Estimates for ideal, clean interfaces

Within ML-estimated r2SCAN+rVV10, scheelite-type SrZnF4 (001) with an α-Ta (100) overlayer (remark: this method failed a lab check: work of separation) is found to have a work of separation W_sep of 1.7 J/m2. Within ML-estimated r2SCAN+rVV10, cubic Li3Sb (111) with a cubic K2SiF6 (111) overlayer is found to have a work of separation W_sep of 0.4 J/m2. L12 NbIr3 (100) with a cubic Co2MnSi (110) overlayer was studied in ML-estimated r2SCAN+rVV10, where its work of separation W_sep equals 5.2 J/m2. Im-3m V(110) on Fm-3m Pd(100) was studied in ML-estimated r2SCAN+rVV10, where its work of separation W_sep equals 5.3 J/m2. C15 YRh2 (110) with a rhombohedral LiPb (11-20) overlayer was studied in ML-estimated r2SCAN+rVV10, where its work of separation W_sep equals 2.2 J/m2. Within ML-estimated r2SCAN+rVV10, rhombohedral RbNdSe2 (10-14) with a cubic TiIr3 (110) overlayer (remark: this method failed a lab check: work of separation) is found to have a work of separation W_sep of 1.7 J/m2. Within ML-estimated r2SCAN+rVV10, hexagonal Ni3N (11-21) with a δ-Ni2Si (001) overlayer is found to have a work of separation W_sep of 3.9 J/m2. tetragonal Ag4SiO4 (110) with a trigonal AlPO4 (10-10) overlayer was studied in ML-estimated r2SCAN+rVV10, where its work of separation W_sep equals 1.3 J/m2. a RuAl (110)/Ti-terminated Ti2SnC (0001) stack was studied in ML-estimated r2SCAN+rVV10 (remark: this method has passed no lab check, and failed one on pairs that react), where its work of separation W_sep equals 4.9 J/m2. monoclinic ScAl3N4 (010) [wurtzite (11-20)] with a hexagonal V2AlC (0001) overlayer was studied in ML-estimated r2SCAN+rVV10 (remark: this method failed a lab check: work of separation), where its work of separation W_sep equals 2.8 J/m2. orthorhombic LaScO3 (001) with a cubic NaCl (110) overlayer was studied in ML-estimated r2SCAN+rVV10, where its work of separation W_sep equals 1 J/m2. a Ta (110)/ReO3 (110) stack was studied in ML-estimated r2SCAN+rVV10 (remark: this method has passed no lab check, and failed one on pairs that react), where its work of separation W_sep equals 3.7 J/m2. Within ML-estimated r2SCAN+rVV10, half-Heusler LiZnN (110) with a tetragonal NbTe4 (110) overlayer (remark: this method failed a lab check: work of separation) is found to have a work of separation W_sep of 0.7 J/m2. orthorhombic PdGe (011) with a hexagonal Nb2GaC (0001) overlayer was studied in ML-estimated r2SCAN+rVV10, where its work of separation W_sep equals 3.5 J/m2. α-Th (111) with an A15 Nb3Au (111) overlayer was studied in ML-estimated r2SCAN+rVV10, where its work of separation W_sep equals 3.2 J/m2. Within ML-estimated r2SCAN+rVV10, P-31c Ti3O(10-10) on I41/amd Sn(101) is found to have a work of separation W_sep of 2.8 J/m2. tetragonal GeO2 (101) with a tetragonal Ti5Se4 (110) overlayer was studied in ML-estimated r2SCAN+rVV10 (remark: this method failed a lab check: work of separation), where its work of separation W_sep equals 1.6 J/m2. AlB2-type ThNi2 (10-11) with a B2 ErMg (110) overlayer was studied in ML-estimated r2SCAN+rVV10, where its work of separation W_sep equals 2.6 J/m2. perovskite GdScO3 (110) with a cubic SrTl (111) overlayer was studied in ML-estimated r2SCAN+rVV10 (remark: this method failed a lab check: work of separation), where its work of separation W_sep equals 1.3 J/m2. Within ML-estimated r2SCAN+rVV10, cubic KMnF3 (100) with a cubic TiN (100) overlayer (remark: this method failed a lab check: work of separation) is found to have a work of separation W_sep of 2 J/m2. Within ML-estimated r2SCAN+rVV10, tetragonal BaHI (001) with a tetragonal ZnF2 (100) overlayer is found to have a work of separation W_sep of 0.6 J/m2. Within ML-estimated r2SCAN+rVV10, cubic CoGa (110) with an orthorhombic BaPd (010) overlayer is found to have a work of separation W_sep of 1.4 J/m2. Within ML-estimated r2SCAN+rVV10, P42/mnm CrO2(100) on Pm-3n Nb3Pt(110) is found to have a work of separation W_sep of 4.4 J/m2. Within ML-estimated r2SCAN+rVV10, rhombohedral RbTmS2 (10-14) with an orthorhombic CuTe (001) overlayer (remark: this method failed a lab check: work of separation) is found to have a work of separation W_sep of 0.3 J/m2.